Learned estimates of DFT results for materials that may not exist:

a W(110) (Im3̄m)/Rb₂S(111) (Fm3̄m) stack was studied in ML-r²SCAN+rVV10 with HSE06 band edges (remark: this method failed a lab check), where its electron Schottky barrier equals 2.07 eV.

Within ML-r²SCAN+rVV10 with HSE06 band edges, a Cu(111) (Fm3̄m)/ZnSiAs₂(110) (I4̄2d) stack, lattice match 2 (remark: this method failed a lab check) is found to have an electron Schottky barrier of 0.93 eV.

a HfB₂(101̄1) (P6/mmm)/TeO₂(101) (P4₁2₁2) stack was studied in ML-r²SCAN+rVV10 with HSE06 band edges (remark: this method failed a lab check), where its electron Schottky barrier equals 1.59 eV.

Within ML-r²SCAN+rVV10 with HSE06 band edges, an YPd₃(100) (Pm3̄m)/Ba₂HfS₄(001) (I4/mmm) stack (remark: this method failed a lab check) is found to have an electron Schottky barrier of -0.55 eV.

Fm-3m Th(100) on P42/nmc HfO2(100), fit 2 was studied in ML-r²SCAN+rVV10 with HSE06 band edges (remark: this method failed a lab check), where its electron Schottky barrier equals 1.45 eV.

a BaMoO₃(100) (Pm3̄m)/SrS(100) (Fm3̄m) stack was studied in ML-r²SCAN+rVV10 with HSE06 band edges (remark: this method failed a lab check), where its electron Schottky barrier equals 1.37 eV.

Within ML-r²SCAN+rVV10 with HSE06 band edges, a V(100) (Im3̄m)/Te₄O₉(0001) (R3̄) stack (remark: this method failed a lab check) is found to have an electron Schottky barrier of 0.46 eV.

a Pt(100) (Fm3̄m)/Sr₂Si(001) (Pnma) stack, lattice match 2 was studied in ML-r²SCAN+rVV10 with HSE06 band edges (remark: this method failed a lab check), where its electron Schottky barrier equals 0.49 eV.

a Nd(0001) (P6₃/mmc)/HfSe₃(001) (P2₁/m) stack was studied in ML-r²SCAN+rVV10 with HSE06 band edges (remark: this method failed a lab check; 4f levels left out), where its electron Schottky barrier equals -0.04 eV.

P-3m1 ZrTe2(0001) on I4/mmm Bi2O2Se(101) was studied in ML-r²SCAN+rVV10 with HSE06 band edges (remark: this method failed a lab check), where its electron Schottky barrier equals 0.59 eV.

Fm-3m Pt(100) on P63/mmc BN(0001) was studied in ML-r²SCAN+rVV10 with HSE06 band edges (remark: this method failed a lab check), where its electron Schottky barrier equals 3.68 eV.

a Mg(0001) (P6₃/mmc)/AgI(110) (F4̄3m) stack was studied in ML-r²SCAN+rVV10 with HSE06 band edges (remark: this method failed a lab check), where its electron Schottky barrier equals 0.79 eV.

Within ML-r²SCAN+rVV10 with HSE06 band edges, Pnma TiSi(110) on P42/mnm SnO2(101) (remark: this method failed a lab check) is found to have an electron Schottky barrier of -0.21 eV.

a Mn₅Ge₃(0001) (P6₃/mcm)/AlF₃(0001) (R3̄c) stack was studied in ML-r²SCAN+rVV10 with HSE06 band edges (remark: this method failed a lab check), where its electron Schottky barrier equals 3.09 eV.

Within ML-r²SCAN+rVV10 with HSE06 band edges, Fm-3m ScS(100) on R-3m NiBr2(0001) (remark: this method failed a lab check) is found to have an electron Schottky barrier of 0.94 eV.

Within ML-r²SCAN+rVV10 with HSE06 band edges, a TiAl₃(001) (I4/mmm)/YF₃(010) (Pnma) stack (remark: this method failed a lab check) is found to have an electron Schottky barrier of 2.94 eV.

Within ML-r²SCAN+rVV10 with HSE06 band edges, a CoPt(101) (P4/mmm)/LiRhO₂(0001) (R3̄m) stack (remark: this method failed a lab check) is found to have an electron Schottky barrier of 2.16 eV.

Pm-3m FeCo(110) on F-43m Li2AgSb(110) was studied in ML-r²SCAN+rVV10 with HSE06 band edges (remark: this method failed a lab check), where its electron Schottky barrier equals 0.71 eV.

a Hf₅Si₃(101̄0) (P6₃/mcm)/Ag₂BaS₂(0001) (P3̄m1) stack was studied in ML-r²SCAN+rVV10 with HSE06 band edges (remark: this method failed a lab check), where its electron Schottky barrier equals -0.10 eV.

Within ML-r²SCAN+rVV10 with HSE06 band edges, Fm-3m Cu(111) on P-3m1 MgO2H2(0001) (remark: this method failed a lab check) is found to have an electron Schottky barrier of 5.05 eV.

Within ML-r²SCAN+rVV10 with HSE06 band edges, a Mo(110) (Im3̄m)/TeO₃(011̄2) (R3̄c) stack, lattice match 2 (remark: this method failed a lab check) is found to have an electron Schottky barrier of -0.16 eV.

Within ML-r²SCAN+rVV10 with HSE06 band edges, a Cr₂AlC(0001) (P6₃/mmc)/RbDyS₂(112̄0) (R3̄m) stack (remark: this method failed a lab check; 4f levels left out) is found to have an electron Schottky barrier of 0.43 eV.

Within ML-r²SCAN+rVV10 with HSE06 band edges, a TaRu(101) (P4/mmm)/B₄C(010) (Cm) stack (remark: this method failed a lab check) is found to have an electron Schottky barrier of 2.30 eV.

Within ML-r²SCAN+rVV10 with HSE06 band edges, a NdS(100) (Fm3̄m)/As₂S₃(010) (P2₁/c) stack (remark: this method failed a lab check; 4f levels left out) is found to have an electron Schottky barrier of 1.00 eV.